Estimates for ideal, clean interfaces

{"formula": "Pm-3m SrTl(111) on I4/mmm Ca4Bi2O(001)", "xc": "estimated r²SCAN+rVV10", "remark": "this method failed a lab check: work of separation", "work of separation [J/m²]": 0.87}
{"formula": "rhombohedral Ni3S2 (01-12)/tetragonal ZnSnAs2 (110)", "xc": "estimated r²SCAN+rVV10", "remark": "this method failed a lab check: work of separation", "work of separation [J/m²]": 1.27}
{"formula": "C2/m CoGe(001) on Fm-3m Ca(110)", "xc": "estimated r²SCAN+rVV10", "work of separation [J/m²]": 2.47}
{"formula": "fcc Cu (110)/monoclinic HfTe3 (001)", "xc": "estimated r²SCAN+rVV10", "work of separation [J/m²]": 1.36}